Approximate values from a learned model for real and hypothetical materials (not calculations)

1. KAu3Se2 (P-3m1), (0001) surface, from the bulk band edges: ML-HSE06 ionization potential 4.4 eV
2. Pb2ZrS4 (Pbam, No. 55), (0 1 0) face, from the bulk band edges: ML-r2SCAN ionization potential 5.2 eV
3. BaAl2O4 (Fd-3m, No. 227), (1 0 0) face, from the bulk band edges: ML-r2SCAN ionization potential 4.8 eV
4. K2PtCl4 (P4/mmm, No. 123), (1 0 0) face, from the bulk band edges: ML-r²SCAN+rVV10 ionization potential 4.4 eV